# ML estimates for possibly hypothetical materials (not simulated directly)

Compound, Space group, System, Theory, Remark, Result
rhombohedral Ge₃Ru₂S₃, "R3̄, #148", "bismuth-for-sulfur substitution, under the most favorable growth conditions for the defect", ML-r2SCAN with HSE06 band edges, further charges may be stable, formation energy with the Fermi level at midgap 1.34 eV
cubic Ge, "Fd3̄m, #227", substitutional lutetium, "an ML model of the study of a defect (r2SCAN, against HSE06's band edges)", further charges may be stable, defect formation energy at mid-gap under the most favorable growth conditions 3.06 eV
trigonal ordered Ge₀.₅Si₀.₅O₂, "P3₁21, #152", interstitial copper atom, "an ML model of the study of a defect (r2SCAN, against HSE06's band edges)", further charges may be stable, defect formation energy at mid-gap under the most favorable growth conditions 1.40 eV
trigonal InGa₅(OH)₆F₁₂, "P3̄, #147", "missing indium atom, under the most favorable growth conditions for the defect", ML-r2SCAN with HSE06 band edges, further charges may be stable, formation energy with the Fermi level at midgap 5.08 eV
trigonal CuScS₂, "P3m1, #156", "interstitial hydrogen atom, under the most favorable growth conditions for the defect", ML-r2SCAN with HSE06 band edges, further charges may be stable, formation energy with the Fermi level at midgap 1.94 eV
orthorhombic LiCo₃B₄H₂₀N₄, "Pbca, #61", "gold-for-boron substitution, under the most favorable growth conditions for the defect", ML-r2SCAN with HSE06 band edges, further charges may be stable, formation energy with the Fermi level at midgap 2.78 eV
tetragonal Ag₆GeO₄(SO₄), "I4₁/amd, #141", arsenic-for-germanium substitution, "an ML model of the study of a defect (r2SCAN, against HSE06's band edges)", further charges may be stable, defect formation energy at mid-gap under the most favorable growth conditions 0.31 eV
BaSrOTe, P4/nmm, Mn on Sr's site, "an ML model of the study of a defect (r2SCAN, against HSE06's band edges, with one trapped carrier's self-interaction removed)", further charges may be stable, defect formation energy at mid-gap under the most favorable growth conditions 0.97 eV
Ga2ScN3, Imm2, "Ga on Sc's site, in the growth that favours it most", ML-r2SCAN with HSE06 band edges, further charges may be stable, formation energy with the Fermi level at midgap -0.33 eV
Ag2CdSiTeSe3, Cm, "Pt on Te's site, in the growth that favours it most", ML-r2SCAN+rVV10 with HSE06 band edges, further charges may be stable, formation energy with the Fermi level at midgap 2.08 eV
orthorhombic ordered Hg₀.₂₅Zn₀.₇₅S, "Pmn2₁, #31", iron-for-zinc substitution, "an ML model of the study of a defect (r2SCAN, against HSE06's band edges)", further charges may be stable, defect formation energy at mid-gap under the most favorable growth conditions 0.17 eV
monoclinic ordered Ba₁.₈₇₅Ca₀.₁₂₅CuO₃, "C2, #5", interstitial chlorine atom, "an ML model of the study of a defect (r2SCAN, against HSE06's band edges)", further charges may be stable, defect formation energy at mid-gap under the most favorable growth conditions 2.51 eV
monoclinic Ca₂SiO₄, "P2₁/c, #14", "chlorine-for-oxygen substitution, under the most favorable growth conditions for the defect", ML-r2SCAN with HSE06 band edges, further charges may be stable, formation energy with the Fermi level at midgap 1.77 eV
orthorhombic BiBO₂Se, "Cmc2₁, #36", "indium-for-bismuth substitution, under the most favorable growth conditions for the defect", ML-r2SCAN with HSE06 band edges, further charges may be stable, formation energy with the Fermi level at midgap 1.10 eV
MoPo2O7, Pmn21, interstitial C, "an ML model of the study of a defect (r2SCAN, against HSE06's band edges)", further charges may be stable, defect formation energy at mid-gap under the most favorable growth conditions 1.15 eV
monoclinic ScTaO₄, "P2/c, #13", fluorine-for-oxygen substitution, "an ML model of the study of a defect (r2SCAN, against HSE06's band edges)", further charges may be stable, defect formation energy at mid-gap under the most favorable growth conditions -0.87 eV